Ni2V9Si [P-3c1]; ML-DFT (r2SCAN); volume: 12.5 Å^3/atom
Co2La8C [C2/m]; ML-DFT-PBEsol; volume: 29.2 Å^3/atom